# A fitted model's guesses for real and hypothetical materials (not first-principles results)

With an ML model of the study of adsorption in HSE06+D4 (starting from r²SCAN's structures), we obtain for the (001) surface of Ta3Ga2 (P4/mbm) an OH adsorption energy (HSE06+D4) of -2.34 eV.

With ML-r²SCAN+rVV10, we obtain for I41/amd Sn(101) on P6/mmm SrAg5(11-21) (remark: this method failed a lab check) a work of separation of 1.54 J/m².

Calculations on EuUBr₆ (C2/c) with ML-HSE06 yield an estimated band gap of 1.20 eV.

With ML-r2SCAN, we obtain for a (111̄) slab of Ca₂LaCu₄Ga₂ (C2/m) a surface energy σ of 0.93 J/m².

Calculations on a (120) slab of Cr₂Se₂IBr (Pmm2) with ML-r²SCAN+rVV10 yield a surface energy σ of 0.44 J/m².

Calculations on the In (101)/MgGa₂O₄ (001) interface with ML-r²SCAN+rVV10 with HSE06 band edges yield an n-SBH of 1.15 eV.

With ML-r2SCAN, we obtain for Ra3AlO4 (Pnma) (remark: without LO-TO splitting) a top zone-centre optical mode of 734 cm^-1.

With ML-r2SCAN, we obtain for Y2O2Se (P-3m1) an ε(0) of 13.0.

With ML-r2SCAN, we obtain for LiBiP2O7 (P21) an estimated band gap of 4.96 eV.

Calculations on CdAl₂Si₃O₄N₄ (Cmc2₁) with ML-HSE06 yield a high-frequency dielectric constant ε_∞ of 3.29.

Calculations on Pnma CaTiO3(010) on P4mm BaTiO3(100), fit 2 with ML-r²SCAN+rVV10 (remark: this method failed a lab check) yield a work of separation of 2.84 J/m².

With ML-r²SCAN+rVV10, we obtain for the (130) surface of ThGa4C4 (I4/m) an E_vac − E_VBM of 4.12 eV.

Calculations on TlSn2Cl5 (I4/mcm) with ML-HSE06 yield an estimated band gap of 3.65 eV.

With ML-r²SCAN+rVV10 with HSE06 band edges, we obtain for the cubic TbHg (100)/tetragonal La₂O₂Te (101) interface (remark: this method failed a lab check; 4f levels left out) an n-SBH of 0.38 eV.

Calculations on a (001) slab of V₄Rh₅In (P4/mmm) with ML-r2SCAN yield a surface energy σ of 1.64 J/m².

With ML-r2SCAN, we obtain for HfO₂ with a crystalline Ru₃SnC₄ metal gate (remark: a learned potential made the glass; this method failed a lab check) an effective work function of 4.25 eV.